amorphous 41TiO2·25HfO2·21SrO·13MgO
functional: ML-r2SCAN+rVV10
remark: a learned potential made the glass
elastic modulus: 104 GPa

amorphous 35.1Ta2O5·64.9TeO2
functional: ML-r2SCAN+rVV10
remark: a learned potential made the glass
elastic modulus: 67 GPa

amorphous 50.8Bi2O3·18.6La2O3·30.5ZnO
functional: ML-r2SCAN+rVV10
remark: a learned potential made the glass
elastic modulus: 48.0 GPa

amorphous Ga28Ge20Se52
functional: ML-r2SCAN+rVV10
remark: a learned potential made the glass
elastic modulus: 38.7 GPa

amorphous In17Sb22Te61
functional: ML-r2SCAN+rVV10
remark: a learned potential made the glass
elastic modulus: 22.5 GPa

amorphous Ta57Ni24Ca14Hf5
functional: ML-r2SCAN
remark: a learned potential made the glass; the modulus is about 15% above a fully relaxed glass's
elastic modulus: 81 GPa

amorphous Ta88Al5B7
functional: ML-r2SCAN
remark: a learned potential made the glass; the modulus is about 15% above a fully relaxed glass's
elastic modulus: 154 GPa

amorphous 68TiO2·23GeO2·9SiO2
functional: ML-r2SCAN+rVV10
remark: a learned potential made the glass
elastic modulus: 94 GPa

amorphous 57.9ZnO·26.3TiO2·10.5HfO2·5.3Al2O3
functional: ML-r2SCAN+rVV10
remark: a learned potential made the glass
elastic modulus: 109 GPa

amorphous Y51Co41B8
functional: ML-r2SCAN
remark: a learned potential made the glass; the modulus is about 15% above a fully relaxed glass's
elastic modulus: 52.1 GPa

amorphous Fe72Hf13Al9Co6
functional: ML-r2SCAN
remark: a learned potential made the glass; the modulus is about 15% above a fully relaxed glass's
elastic modulus: 134 GPa

amorphous Ni83Zn17
functional: ML-r2SCAN
remark: a learned potential made the glass; the modulus is about 15% above a fully relaxed glass's
elastic modulus: 119 GPa